Approximate values from a learned model for materials that may not exist (not first-principles results)

Fm-3m ZrN (100) on top of Cmcm SnSe (010) was studied in ML-r2SCAN+rVV10 with HSE06 band edges (remark: this method failed a lab check), where its electron barrier equals -0.32 eV.